Calculated results with some random noise added

## wurtzite AlN, defect pair of an Al vacancy and a N vacancy (V_Al–V_N)
approximate HSE06 hybrid DFT results
remark: v_Al can rearrange into a lower defect
E_bind (neutral pair from neutral constituents, positive means attraction): 5.14 eV

## cubic Sc2O3 (Ia-3), Zr on Sc's site next to a vacancy of O
approximate HSE06 hybrid DFT results
E_bind (Zr_Sc[+1] + V_O[+2] -> (Zr_Sc-V_O)[+3], positive means attraction): -0.61 eV

## c-In2O3, defect pair of a Ga atom occupying an In lattice site and a Mo atom occupying an In lattice site (Ga_In–Mo_In)
approximate HSE06 hybrid DFT results
E_bind (neutral pair from neutral constituents, positive means attraction): 0.15 eV

## diamond cubic Si (No. 227), defect pair of Pt on a lattice site and an interstitial O atom (Pt_Si–O_i)
approximate HSE06 hybrid DFT results
E_bind (neutral pair from neutral constituents, positive means attraction): 1.03 eV

## hafnium oxide HfO2 (No. 29), defect pair of a Si atom occupying a Hf lattice site and a Si atom occupying a Hf lattice site (Si_Hf–Si_Hf)
approximate HSE06 hybrid DFT results
E_bind (Si_Hf[0] + Si_Hf[+1] -> (Si_Hf-Si_Hf)[+1], positive means attraction): 1.43 eV

## 2H-WS2, defect pair of a Re atom occupying a W lattice site and a S vacancy (Re_W–V_S)
approximate HSE06 hybrid DFT results
remark: the donor level of Re_W is probably too deep
E_bind (Re_W[0] + V_S[0] -> (Re_W-V_S)[0], positive means attraction): 1.16 eV

## beta-Ga2O3 (C2/m), Zn on Ga's site next to a vacancy of O
approximate HSE06 hybrid DFT results
E_bind (Zn_Ga[-1] + V_O[+2] -> (Zn_Ga-V_O)[+1], positive means attraction): 1.28 eV

## sapphire (Al2O3), defect pair of a Ca atom occupying an Al lattice site and a Zr atom occupying an Al lattice site (Ca_Al–Zr_Al)
approximate HSE06 hybrid DFT results
E_bind (Ca_Al[0] + Zr_Al[+1] -> (Ca_Al-Zr_Al)[+1], positive means attraction): 0.58 eV

## quartz (SiO2) (No. 154), defect pair of a Hf atom occupying a Si lattice site and a native O interstitial (Hf_Si–O_i)
approximate HSE06 hybrid DFT results
E_bind (Fermi energy at the conduction band edge, positive means attraction): 0.86 eV

## diamond-cubic Ge (Fd-3m), Bi on Ge's site next to In on Ge's site
approximate HSE06 hybrid DFT results
E_bind (Fermi energy at the valence band edge, positive means attraction): 0.64 eV

## zinc-blende CdTe, defect pair of a Na atom occupying a Cd lattice site and a P atom occupying a Te lattice site (Na_Cd–P_Te)
approximate HSE06 hybrid DFT results
E_bind (Na_Cd[-1] + P_Te[-1] -> (Na_Cd-P_Te)[-2], positive means attraction): -0.85 eV

## monoclinic ZrO2, defect pair of a Nb atom occupying a Zr lattice site and a Zr vacancy (Nb_Zr–V_Zr)
approximate HSE06 hybrid DFT results
remark: the host may rearrange around Nb_Zr–v_Zr(0); the host may rearrange around v_Zr(-1); v_Zr can rearrange into a lower defect
E_bind (Nb_Zr[+1] + V_Zr[-1] -> (Nb_Zr-V_Zr)[0], positive means attraction): 0.51 eV

## 4H-SiC, defect pair of a Sc atom occupying a Si lattice site and Si on the C site (Sc_Si–Si_C)
approximate HSE06 hybrid DFT results
E_bind (Sc_Si[-1] + Si_C[0] -> (Sc_Si-Si_C)[-1], positive means attraction): -0.19 eV

## wurtzite GaN (P63mc), Cd on Ga's site next to Mn on Ga's site
approximate HSE06 hybrid DFT results
E_bind (Cd_Ga[-1] + Mn_Ga[-1] -> (Cd_Ga-Mn_Ga)[-2], positive means attraction): -0.75 eV

## zinc-blende AlAs (F-43m), vacancy of Al next to interstitial H
approximate HSE06 hybrid DFT results
remark: v_Al–H_i can rearrange into a lower defect; v_Al can rearrange into a lower defect
E_bind (neutral pair from neutral constituents, positive means attraction): 2.6 eV

## zinc-blende InP (No. 216), defect pair of a Se atom occupying a P lattice site and a P vacancy (Se_P–V_P)
approximate HSE06 hybrid DFT results
E_bind (Se_P[+1] + V_P[+1] -> (Se_P-V_P)[+2], positive means attraction): -0.07 eV

## zircon (ZrSiO4), defect pair of a P atom occupying a Si lattice site and an interstitial H atom (P_Si–H_i)
approximate HSE06 hybrid DFT results
E_bind (neutral pair from neutral constituents, positive means attraction): 2.7 eV

## cubic Y2O3 (Ia-3), Al on Y's site next to interstitial H
approximate HSE06 hybrid DFT results
E_bind (Al_Y[0] + H_i[+1] -> (Al_Y-H_i)[+1], positive means attraction): 0.43 eV

## zincite (ZnO), defect pair of a Li atom occupying a Zn lattice site and a N atom occupying an O lattice site (Li_Zn–N_O)
approximate HSE06 hybrid DFT results
remark: the host may rearrange around Li_Zn–N_O(+4); a level of Li_Zn(0) may be missing; Li_Zn probably holds its hole too weakly here; the host may rearrange around N_O(+3)
E_bind (Li_Zn[0] + N_O[+3] + h⁺ -> (Li_Zn-N_O)[+4], positive means attraction): 3 eV

## HfSiO4 (No. 141), defect pair of a Ti atom occupying a Hf lattice site and a Hf vacancy (Ti_Hf–V_Hf)
approximate HSE06 hybrid DFT results
remark: Ti_Hf–v_Hf(-4) may not be converged; v_Hf(-4) may not be converged
E_bind (Ti_Hf[0] + V_Hf[-4] -> (Ti_Hf-V_Hf)[-4], positive means attraction): 0.47 eV

## diamond (C), defect pair of B on a lattice site and a native C interstitial (B_C–C_i)
approximate HSE06 hybrid DFT results
E_bind (Fermi energy at the conduction band edge, positive means attraction): -0.78 eV

## A-type La2O3, defect pair of a Hf atom occupying a La lattice site and a Si atom occupying a La lattice site (Hf_La–Si_La)
approximate HSE06 hybrid DFT results
remark: the host may rearrange around Hf_La–Si_La(+5)
E_bind (Hf_La[+1] + Si_La[+1] + 3 h⁺ -> (Hf_La-Si_La)[+5], positive means attraction): 0.94 eV

## rutile TiO2 (P42/mnm), F on O's site next to Nb on Ti's site
approximate HSE06 hybrid DFT results
remark: sensitive to the host's soft mode
E_bind (F_O[0] + Nb_Ti[+1] -> (F_O-Nb_Ti)[+1], positive means attraction): -0.1 eV

## hafnium zirconium oxide HfZrO4 (No. 7), defect pair of a C atom occupying an O lattice site and a Sr atom occupying a Hf lattice site (C_O–Sr_Hf), ordered alloy structure
approximate HSE06 hybrid DFT results
remark: the host may rearrange around C_O–Sr_Hf(+2); the host may rearrange around C_O(+4)
E_bind (C_O[+4] + Sr_Hf[-2] -> (C_O-Sr_Hf)[+2], positive means attraction): 1.94 eV